Machine-learning estimates, not calculations

| formula | space group | system | functional | result |
|---|---|---|---|---|
| zircon, ZrSiO4 | - | interstitial Sn atoms [+2] | surrogate HSE06 | energy barrier for diffusion (excluding formation) 0.84 eV |
| LiTaO3 | R3c | I atom at an interstitial site carrying total charge -1, rhombohedral | ML-predicted HSE06 | migration energy 1.18 eV |
| ZnTe | F-43m | interstitial As atom in the 0 charge state, zinc-blende | ML-estimated r2SCAN | migration barrier 0.34 eV |
| Ga2O3 | - | mobile interstitial C, q = +2, β-phase | ML-predicted r2SCAN | diffusion barrier 1.28 eV |
| Si | - | diffusing Br interstitials in the -1 charge state, diamond-cubic | estimated r2SCAN | hopping barrier for long-range diffusion 1.17 eV |
| WSe2 | P63/mmc | Sb in interstitial configuration in charge state +1, bulk 2H | ML-HSE06 | hopping barrier for long-range diffusion 1.09 eV |
| BAs | F-43m | mobile interstitial Ge, q = +1, zinc-blende | estimated r2SCAN | activation energy for migration 1.71 eV |
| C | - | Lu on interstitial sites, q = +3, diamond-cubic | ML-r2SCAN | activation energy for migration 2.98 eV |
| SrTiO3 | I4/mcm | P_O with a neighbouring V_O carrying total charge +1, tetragonal | surrogate HSE06 | migration enthalpy 1.31 eV |
| SiC | P63mc | Sc(i) [+3], 4H | surrogate r2SCAN | kinetic barrier to long-range diffusion 2.35 eV |
| Al | Fm-3m | vacancy-mediated iron diffusion, fcc, on Al's site, paired with a vacancy of Al | ML-predicted r2SCAN | migration barrier 1.23 eV |
| bixbyite Sc2O3 | - | Mo interstitial carrying total charge +2 | estimated HSE06 | migration barrier 2.18 eV |
| CaF2 | - | +4 state of the interstitial Si atom, fluorite-type | ML-estimated r2SCAN | long-range migration barrier 2.3 eV |
| HfO2 | - | vacancy-assisted In on Hf sites (with V_Hf) [-5], monoclinic | ML-estimated HSE06 | kinetic barrier to long-range diffusion 2.36 eV |
| ZnS | F-43m | iodine migration by the vacancy mechanism, zinc-blende, on S's site, paired with a vacancy of S, charge -1 | surrogate HSE06 | energy barrier for diffusion (excluding formation) 3.04 eV |
| In0.5Ga0.5As, with In and Ga in alternate (001) planes (the real alloy is mostly random) | - | interstitially diffusing Sn [0] | ML-estimated r2SCAN | migration barrier 0.58 eV |
| MoS2 | P63/mmc | interstitial F diffusion, bulk 2H, charge +1 | ML-predicted r2SCAN | activation energy for migration 1.41 eV |
| wurtzite ZnO | - | +2 state of interstitial Ru atoms | ML-r2SCAN | hopping barrier for long-range diffusion 1.56 eV |
| GaP | F-43m | C migration by the vacancy mechanism, zinc-blende, on P's site, paired with a vacancy of P, charge 0 | ML-estimated HSE06 | kinetic barrier to long-range diffusion 2.73 eV |
| TiO2 | - | F in interstitial configuration with charge -1, rutile | surrogate r2SCAN | migration barrier 0.5 eV |
| Al2O3 | C2/m | C atom at an interstitial site in the +4 charge state, θ-phase | ML-estimated r2SCAN | migration barrier 1.68 eV |
| ZrO2 | P42/nmc | interstitial Ta atoms carrying total charge +2, tetragonal | ML-predicted HSE06 | hopping barrier for long-range diffusion 1.94 eV |
| GaAs | F-43m | P_Ga with a neighbouring V_Ga in the -1 charge state, zinc-blende | surrogate r2SCAN | long-range migration barrier 2.69 eV |
| SiGe, ordered as zinc blende (the real alloy is random) | - | 0 state of Co atom at an interstitial site | estimated r2SCAN | migration enthalpy 0.38 eV |
| bixbyite Y2O3 | - | Pd on interstitial sites in the +3 charge state | estimated r2SCAN | rate-limiting migration barrier 1.63 eV |
| LaAlO3 | R-3c | Cr migration by the interstitial mechanism, rhombohedral, charge +2 | ML-estimated r2SCAN | energy barrier for diffusion (excluding formation) 1.54 eV |
| crystalline InGaZnO4, with Ga and Zn ordered in rows | - | diffusing Mn interstitials, q = 0 | estimated r2SCAN | activation energy for migration 0.46 eV |
| AlAs | F-43m | interstitial Se atom [0], zinc-blende | ML-HSE06 | migration barrier 1.22 eV |
| CdTe | - | 0 state of diffusing S interstitials, zinc-blende | ML-HSE06 | diffusion barrier 0.66 eV |
| BN | F-43m | Cr migration by the interstitial mechanism, zinc-blende, charge 0 | ML-HSE06 | migration barrier 2.04 eV |
| rhombohedral yttrium oxyfluoride | - | migration of the vanadium interstitial, 5+ charge state | ML-predicted HSE06 hybrid DFT | migration barrier 2.09 eV |
| Au | Fm-3m | Cu_Au–V_Au pair, fcc | ML-estimated r2SCAN | migration barrier 0.6 eV |